Task: estimate the ML-HSE result for TiAlLaBaO6 (space group R3).
Answer: ion-clamped dielectric constant 4.58

Task: estimate the ML-r²SCAN with HSE06 band edges result for a Pr substitutional on Ca in Zn2Cu2Ca3As4 (space group P-3m1) (at the defect's most favorable μ limit) (remark: further charges may be stable).
Answer: E_form (E_F at midgap) 0.90 eV

Task: estimate the ML-r²SCAN+rVV10 result for amorphous B42In33Si25 oxide (remark: a learned potential made the glass).
Answer: mass density (ρ) 3.83 g/cm3

Q: What does ML-r²SCAN+rVV10 give for the Y(10-10)–1L-HfSe2 interface?
A: The unrelaxed separation energy per unit area is 2.08 J/m2.